Output of a DFT surrogate for real and hypothetical materials:

We ran ML-r²SCAN+rVV10 on Ba<sub>4</sub>H<sub>6</sub>Sr<sub>2</sub>O<sub>3</sub> (P2<sub>1</sub>2<sub>1</sub>2<sub>1</sub>) and found that its electron effective mass m* is 1.72 m_e.

We ran ML-r²SCAN on Pd3Au2Bi2 (C2/m) and found that its elastic shear modulus is 17.5 GPa.